Q: What does ML-r2SCAN+rVV10 with HSE06 band edges give for Pt(001) on NaCl(001) (rock salt structure)?
A: The electron barrier is 3.4 eV.

Q: What does ML-r2SCAN+rVV10 with HSE06 band edges give for Ir(001) on diamond-structured C(001)?
A: The electron barrier is 4.5 eV.

Task: estimate the ML-r2SCAN+rVV10 with HSE06 band edges result for RuAl(110) on BaO(001).
Answer: electron barrier 1.2 eV

Task: estimate the ML-r2SCAN+rVV10 with HSE06 band edges result for Cu(111) on InTaO4(−111).
Answer: electron barrier 2.1 eV

Q: What does ML-r2SCAN+rVV10 with HSE06 band edges give for Sc(0001) on BaO-ended BaZrO3(001) (cubic perovskite structure)?
A: The electron barrier is 0.3 eV.

Task: estimate the ML-r2SCAN+rVV10 with HSE06 band edges result for Rh(001) on baddeleyite-structured ZrO2(−111).
Answer: electron barrier 2.0 eV

Q: What does ML-r2SCAN+rVV10 with HSE06 band edges give for Pd(111) on YPO4(100)?
A: The electron barrier is 4.3 eV.

Task: estimate the ML-r2SCAN+rVV10 with HSE06 band edges result for Nb(110) on Ta2O5(100).
Answer: electron barrier 0.8 eV

Task: estimate the ML-r2SCAN+rVV10 with HSE06 band edges result for CuPd(110) on CaWO4(001) (scheelite structure).
Answer: electron barrier 1.5 eV

Q: What does ML-r2SCAN+rVV10 with HSE06 band edges give for Ta(110) on MgF2(100) (rutile structure)?
A: The electron barrier is 2.6 eV.

Task: estimate the ML-r2SCAN+rVV10 with HSE06 band edges result for Cu3Au(111) on ThO2(110).
Answer: electron barrier 3.5 eV

Q: What does ML-r2SCAN+rVV10 with HSE06 band edges give for V(110) on SrMoO4(001)?
A: The electron barrier is 0.7 eV.

Q: What does ML-r2SCAN+rVV10 with HSE06 band edges give for Pb(111) on CaTiO3(100)?
A: The electron barrier is 0.2 eV.

Task: estimate the ML-r2SCAN+rVV10 with HSE06 band edges result for Pd(001) on CaWO4(112).
Answer: electron barrier 1.9 eV

Task: estimate the ML-r2SCAN+rVV10 with HSE06 band edges result for CuPd(110) on corundum-structured Al2O3(0001).
Answer: electron barrier 5.5 eV

Q: What does ML-r2SCAN+rVV10 with HSE06 band edges give for W(110) on Sb2O3(100)?
A: The electron barrier is 1.2 eV.

Q: What does ML-r2SCAN+rVV10 with HSE06 band edges give for Cu(111) on YVO4(110)?
A: The electron barrier is 0.3 eV.

Task: estimate the ML-r2SCAN+rVV10 with HSE06 band edges result for Cd(0001) on Hf-ended SrHfO3(010) (orthorhombic perovskite structure).
Answer: electron barrier 2.3 eV

Task: estimate the ML-r2SCAN+rVV10 with HSE06 band edges result for Ir(111) on CaMoO4(112).
Answer: electron barrier 1.2 eV

Task: estimate the ML-r2SCAN+rVV10 with HSE06 band edges result for Os(0001) on NaTaO3(001).
Answer: electron barrier 0.6 eV

Q: What does ML-r2SCAN+rVV10 with HSE06 band edges give for Bi(0001) on BN(0001) (layered boron nitride structure)?
A: The electron barrier is 2.9 eV.

Task: estimate the ML-r2SCAN+rVV10 with HSE06 band edges result for Re(0001) on CeO2(110).
Answer: electron barrier 0.7 eV

Q: What does ML-r2SCAN+rVV10 with HSE06 band edges give for Bi(0001) on MgSiN2(100)?
A: The electron barrier is 3.3 eV.

Task: estimate the ML-r2SCAN+rVV10 with HSE06 band edges result for Pt(111) on LiAlO2(100).
Answer: electron barrier 3.3 eV